Machine-learning estimates for materials that may not exist (not first-principles results)

With ML-r²SCAN, we obtain for Sr2Al3Mg2 (Cmmm) a predicted band gap of 0.0 eV.